Estimates for ideal, clean interfaces

Task: estimate the estimated r2SCAN+rVV10 result for YVO4 (100) covered by La2BiO2 (101) (remark: this method failed a lab check: work of separation).
Answer: work of separation 1.03 J/m²

Task: estimate the estimated r2SCAN+rVV10 result for CoGa3 (111) covered by YRh2 (111).
Answer: work of separation 3.56 J/m²

Task: estimate the estimated r2SCAN+rVV10 result for Ti5Si3 (10-11) covered by TbMg (110).
Answer: work of separation 2.34 J/m²

Q: What does estimated r2SCAN+rVV10 give for Hf5Al3N (0001) covered by Ru (0001)?
A: The work of separation is 4.73 J/m².

Task: estimate the estimated r2SCAN+rVV10 result for P-3m1 CaZn2P2(10-11) on Pmna PdP2O6(210).
Answer: work of separation 1.36 J/m²

Task: estimate the estimated r2SCAN+rVV10 result for Y5Si3 (10-10) covered by Er (0001).
Answer: work of separation 2.56 J/m²

Task: estimate the estimated r2SCAN+rVV10 result for a film of Ba (110) on ZrO2 (001) (tetragonal zirconia structure) (remark: this method failed a lab check: a work of adhesion's change between two substrates).
Answer: work of separation 1.28 J/m²

Task: estimate the estimated r2SCAN+rVV10 result for Ni2Si (001) covered by CuMnAs (001).
Answer: work of separation 3.58 J/m²

Task: estimate the estimated r2SCAN+rVV10 result for RuAl (100) covered by Au (100).
Answer: work of separation 4.21 J/m²